Estimates for ideal, clean interfaces

| crystal | method | remark | work of separation [J/m²] |
|---|---|---|---|
| R-3m HgIn(01-12) on top of Pnnm PtO₂(110) | surrogate r²SCAN+rVV10 | this method failed a lab check: work of separation | 2.48 |